Ce<sub>4</sub>Ti<sub>3</sub>Ge<sub>4</sub>Mo [I4/mmm, No. 139], (110) facet | an ML model of the study of adsorption in HSE06 (starting from r²SCAN's structures) | COOH adsorption energy (HSE06): -2.64 eV
HoRh2Ga [Pmma], (100) surface | an ML model of the study of adsorption in HSE06 (starting from r²SCAN's structures) | HSE06-calculated oxygen adsorption energy ΔE_O: -0.86 eV
Ni<sub>14</sub>MoNb [P4/mmm, No. 123], (110) facet | ML-RPBE | RPBE adsorption energy of H: -0.59 eV
RuGe [P2<sub>1</sub>3, No. 198], (110) facet | an ML model of the study of adsorption in HSE06 (starting from r²SCAN's structures) | HSE06-calculated oxygen adsorption energy ΔE_O: 0.33 eV
In<sub>3</sub>Y<sub>2</sub>LaS<sub>9</sub> [P6<sub>3</sub>, No. 173], (11-20) facet | an ML model of the study of adsorption in HSE06+D4 (starting from r²SCAN's structures) | OH adsorption energy (HSE06+D4): 0.05 eV
Cr<sub>3</sub>BaN [P-4m2, No. 115], (111) facet | an ML model of the study of adsorption in HSE06 (starting from r²SCAN's structures) | CO adsorption energy (HSE06): -2.28 eV
ordered Sc<sub>3</sub>PSe<sub>0.5</sub>S<sub>1.5</sub> [Ibam, No. 72], (110) facet | ML-RPBE | RPBE adsorption energy of S: -1.39 eV
Al<sub>2</sub>Ni<sub>2</sub>Ce [P4/nmm, No. 129], (112) facet | ML-RPBE | RPBE adsorption energy of N: -1.32 eV